Neural-network predictions.

Crystal; Space group; Case; Method; Surface energy γ [J m-2]
InNi2SeS2(010) slab; #9; -; ML-r2SCAN+rVV10; 0.7
ordered InAs0.8P0.2(101) slab; #82; -; ML-r2SCAN+rVV10; 0.8
SrY8Al4; I4/mmm; (103) surface; ML-r²SCAN; 1.1
Ir7Ca4Ge6(20-1) slab; #12; -; ML-r²SCAN; 1.3
TcMo3(100) slab; #123; -; ML-r²SCAN; 3.1
InCuAu2(010) slab; #59; -; ML-r²SCAN; 0.8
CaSiB(10-12) slab; #187; -; ML-r²SCAN; 1.1
Mn4Pt3CaO12(100) slab; #204; -; ML-r²SCAN; 1.4
Al16In7LaN24(10-1) slab; #6; -; ML-r²SCAN; 1.8
AlPdLi(10-12) slab; #164; -; ML-r²SCAN; 1.1
Ge6SiO8(10-10) slab; #186; -; ML-r²SCAN; 0.4
TcIrMg2O6(001) slab; #14; -; ML-r²SCAN; 1.5
Ba2HgTaO6; Fm-3m; (210) surface; ML-r²SCAN; 0.8
IrCs2F6(0001) slab; #164; -; ML-r²SCAN; 0.1
SnPt2Sb3(101) slab; #4; -; ML-r²SCAN; 0.9
VFe7(30-31) slab; #187; -; ML-r²SCAN; 2.6